Output of a DFT surrogate for possibly hypothetical materials (not simulated directly)

compound; space group; case; functional; ionization energy [eV]
Mn3VSe4; No. 35; (201)-oriented surface, from the bulk band edges; ML-r2SCAN+rVV10; 5.2
As2Te2S; R-3m; (01-18) surface, from the bulk band edges; ML-hybrid DFT (HSE06); 5.1